Neural-network predictions for real and hypothetical materials (not calculations)

[ML-r²SCAN] crystalline Au3Ni on amorphous HfO2 with 7 O/nm² between them (remark: a learned potential made the glass): unrelaxed work of separation = 2.49 J/m²
[ML-r²SCAN] largely disordered CdSc gate electrode on a-HfO2 (remark: a learned potential made the glass): unrelaxed work of separation = 3.56 J/m²